Calculated results with some random noise added

approximate r²SCAN predicts that chlorine interstitial migration in zinc-blende GaAs (+1 charge state) has an energy barrier for three-dimensional migration of 1.2 eV.
approximate r²SCAN predicts that antimony interstitial migration in rutile SnO2 (+5 charge state) (remark: In r2SCAN a form with the displaced host atom further from the guest, or the host further rearranged, lies up to 0.4 eV below the lowest compact form) has a migration barrier Em in the [0 0 1] direction of 1.51 eV.
approximate r²SCAN predicts that lanthanum interstitial migration in zinc-blende BAs (+3 charge state) (remark: r2SCAN's barrier changed by -0.31 eV from the smaller supercell to the larger, so it may not be converged in the cell's size; The final single points moved r2SCAN's barrier by +0.19 eV, so it depends on the k-points, or on which electronic state a run finds) has an energy barrier for three-dimensional migration of 2.39 eV.
approximate HSE predicts that beryllium interstitial migration in orthorhombic YF3 (+2 charge state) has a migration barrier Em in the [0 1 0] direction of 0.44 eV.